Neural-network predictions for possibly hypothetical materials (not first-principles results)

ML-DFT-HSE06 run on Nb₂Se₉ (P1̄, triclinic), bromine atom occupying a selenium lattice site (remark: further charges may be stable) finished: donor level (+/0) above E_v = 0.2 eV
ML-r2SCAN with HSE06 band edges run on Ti₂Cu₃ in contact with gallium nitride (0001̄) (remark: this method failed a lab check) finished: electron Schottky barrier = 0.6 eV
ML-r2SCAN+rVV10 with HSE06 band edges run on iron platinum (001)/BaMg₂P₂(0001) (remark: this method failed a lab check) finished: electron Schottky barrier = 0.2 eV
ML-r2SCAN+rVV10 with HSE06 band edges run on antimony trisulfide (100)/InGaAs₂(100) [zincblende (110)], lattice match 2 finished: VBM of Sb₂S₃ relative to InGaAs₂ = -1.2 eV
ML-DFT-HSE06 run on LaMnSbO6 (P312) finished: estimated band-gap energy = 4.2 eV
ML-r2SCAN+rVV10 with HSE06 band edges run on Cu₃Au(111) on top of zircon-type yttrium orthovanadate (110) finished: electron Schottky barrier = 0.4 eV
ML-r2SCAN+rVV10 with HSE06 band edges run on nickel monoaluminide (110) on top of rock salt-type sodium fluoride (001) finished: electron Schottky barrier = 3.3 eV
ML-DFT-r2SCAN run on GeAl (Cm, monoclinic) finished: formation energy from the elements = 0.0 eV/atom